# Neural-network predictions for possibly hypothetical materials

In0.3125Ga0.6875As0.4375P0.5625/AlAs on a (001) GaAs0.875P0.125 substrate by ML-HSE06 with spin–orbit coupling (remark: this method failed a lab check) => hole barrier from the first layer into the second 0.36 eV
Sn/Si1−xGex (x = 0.625) on a (110) Si0.75Ge0.25 substrate by ML-HSE06 with spin–orbit coupling (remark: this method failed a lab check) => hole barrier from the first layer into the second 0.59 eV
In0.5Ga0.5As0.5625P0.4375/GaAs1−xPx (x = 0.5625) on a (001) Si0.5Ge0.5 substrate by ML-HSE06 with spin–orbit coupling (remark: this method failed a lab check) => hole barrier from the first layer into the second 0.23 eV
In0.1875Al0.4375Ga0.375N/InxAl1−xN (x = 0.0625) on a (0001) GaN substrate by ML-HSE06 with spin–orbit coupling (remark: this method failed a lab check) => hole barrier from the first layer into the second 0.45 eV